Estimated by a model fitted to DFT

ML-HSE06 gives W at a site normally held by Hf and an extra Li atom between lattice sites on neighbouring sites in monoclinic HfO2 (P21/c) (remark: shallow levels aren't counted) a transition level above valence band (+2/+1) of 3.27 eV.